Crystal & Theory & Remark & Density [g/cm³] \\
\hline
amorphous Zn60N35In5 oxide & ML-r2SCAN+rVV10 & a learned potential made the glass & 4.9 \\
amorphous Ta$_{0.49}$Al$_{0.22}$Nb$_{0.2}$Hf$_{0.09}$O$_x$ & ML-r2SCAN+rVV10 & a learned potential made the glass & 6.3 \\
amorphous Si$_{0.35}$Hf$_{0.33}$Ca$_{0.23}$Sr$_{0.09}$O$_x$ & ML-r2SCAN+rVV10 & a learned potential made the glass & 5.1 \\
amorphous boron silicon aluminum oxynitride (B$_{0.38}$Si$_{0.32}$Al$_{0.3}$O$_{0.83}$N$_{0.553}$) & ML-r2SCAN+rVV10 & a learned potential made the glass & 2.5 \\
amorphous Zr90Ba10 oxide & ML-r2SCAN+rVV10 & a learned potential made the glass & 5.4 \\
amorphous Zr$_{0.58}$Te$_{0.42}$ & ML-r2SCAN+rVV10 & a learned potential made the glass & 6.4 \\
amorphous Ge$_{0.47}$Te$_{0.41}$Se$_{0.12}$ & ML-r2SCAN+rVV10 & a learned potential made the glass & 5.4 \\
amorphous Se$_{0.82}$Ga$_{0.11}$Ag$_{0.07}$ & ML-r2SCAN+rVV10 & a learned potential made the glass & 4.8 \\
amorphous Si60Ba27Na13 oxide & ML-r2SCAN+rVV10 & a learned potential made the glass & 3.5 \\
amorphous Ti65Pb21Ge14 oxide & ML-r2SCAN+rVV10 & a learned potential made the glass & 5.1 \\
Mo$_{0.78}$Hf$_{0.15}$Ta$_{0.07}$ glass & ML-r2SCAN & a learned potential made the glass & 11.2 \\
amorphous Hf$_{0.71}$Si$_{0.15}$Al$_{0.14}$O$_x$ & ML-r2SCAN+rVV10 & a learned potential made the glass & 7.7 \\
amorphous Te$_{0.47}$Al$_{0.38}$As$_{0.15}$ & ML-r2SCAN+rVV10 & a learned potential made the glass & 4.6 \\
amorphous Mo73Pb27 oxynitride with 33% N & ML-r2SCAN+rVV10 & a learned potential made the glass & 6.3 \\
amorphous Si$_{0.69}$Sr$_{0.23}$La$_{0.08}$O$_x$ & ML-r2SCAN+rVV10 & a learned potential made the glass & 3.3 \\
amorphous Si$_{0.41}$Hf$_{0.41}$La$_{0.18}$O$_x$ & ML-r2SCAN+rVV10 & a learned potential made the glass & 5.9 \\